Machine-learning estimates for real and hypothetical materials (not calculations)

Crystal  Symmetry  System  Method  Remark  Transition level above valence band (0/-1) [eV]
N3 V1 Zn2  Cmc21  Ni_Zn defect  ML-r2SCAN with HSE06 band edges  further charges may be stable  2.14
ZrO2  Pbca  O vacancy  ML-DD-RSH-CAM  further charges may be stable  5.73
O7 Si2 Y2  Fd-3m  Y_Si defect  ML-HSE  further charges may be stable  0.83
Mo1 O4 Sr1  I41/a  H_i defect  ML-DD-RSH-CAM  further charges may be stable  6.06
Cs2 O9 P2 U1  Pmmn  vanadium on the uranium site  ML-r2SCAN with HSE06 band edges  further charges may be stable  1.63
Ra3As6O6N8  P-3  N on O's site  ML-r2SCAN with HSE06 band edges  further charges may be stable  1.51
Ti2Ir2BiAs  Pm  Si on As's site  ML-HSE  further charges may be stable  0.01
WTe2  P63/mmc  Re on W's site  ML-HSE  further charges may be stable  1.23
As4 Be1 Cd1 Sn2  I-4  Ni_Cd defect  ML-DD-RSH-CAM  further charges may be stable  0.68
As4 Si2 Sn1  P-42m  Vac_As defect  ML-r2SCAN+rVV10 with HSE06 band edges  further charges may be stable  0.22
Ba2 Ge3 Mn4 O20 Zn6  P-1  Li_Zn defect  ML-DD-RSH-CAM  further charges may be stable  1.85
Ge1 Ru1  P213  Al_Ge defect  ML-r2SCAN with HSE06 band edges  further charges may be stable  0.00
chalcopyrite AgInTe2  -  N_Te defect  ML-HSE  further charges may be stable  0.02
LaPaO4  Pbcm  Pa on La's site  ML-HSE  further charges may be stable  4.61
Al2 B1 Ni1 O8 Sb1  P3221  Zr_Ni defect  ML-DD-RSH-CAM  further charges may be stable  6.34
Ba1 Cu2 Se4 Sn1  Ama2  As_Se defect  ML-HSE  further charges may be stable  0.57
ordered CuIn0.5Al0.5Te2  I-4  Mg_Al defect  ML-HSE  further charges may be stable  0.05
high-temperature La2WO6  -  H_i defect  ML-DD-RSH-CAM  further charges may be stable  4.93
Ge1 Mg1 P2  I-42d  C_P defect  ML-HSE  further charges may be stable  0.23
BaSi6N8  Imm2  N vacancy  ML-DD-RSH-CAM  further charges may be stable  4.35
In3 K5 S16 Te1  P21212  Vac_K defect  ML-HSE  further charges may be stable  0.52
Ga14 Ge1 N16 Zn1  Pmm2  N_Ge defect  ML-r2SCAN with HSE06 band edges  further charges may be stable  2.29
Pd3Pt2S10  R-3m  interstitial H  ML-r2SCAN+rVV10 with HSE06 band edges  further charges may be stable  1.26
ordered Hg0.25Zn0.75Te  Pmn21  N_Te defect  ML-r2SCAN+rVV10 with HSE06 band edges  further charges may be stable  0.04